{"compound": "PbS(111) (Fm-3m) covered by Ra(111) (Im-3m)", "method": "ML-r2SCAN+rVV10", "interfacial dipole [eV]": -0.80}
{"compound": "P-3m1 Sb2Te(0001) on R-3m CdCl2(0001)", "method": "ML-r2SCAN+rVV10", "interfacial dipole [eV]": 0.04}